Within ML-HSE06 hybrid DFT, W on Zr's site in BaZrO3 (R-3c) (remark: further charges may be stable) is found to have a transition level above valence band (+1/0) of 3.62 eV.
Within ML-HSE06 hybrid DFT, a Ge dopant on a B site (GeB) in tetragonal CaB2C2 (I4/mcm, tetragonal) (remark: further charges may be stable) is found to have a transition level above valence band (+1/0) of 0.98 eV.
Within ML-HSE06 hybrid DFT, an Al dopant on a Mg site (AlMg) in orthorhombic Cs4Mg3H10 (Cmce, orthorhombic) (remark: further charges may be stable) is found to have a transition level above valence band (+1/0) of 3.80 eV.
Within ML-HSE06 hybrid DFT, a N-on-Sc antisite defect (NSc) in orthorhombic ordered Sc0.25Al0.75N (Pmn21, orthorhombic) (remark: further charges may be stable) is found to have a transition level above valence band (+1/0) of 2.02 eV.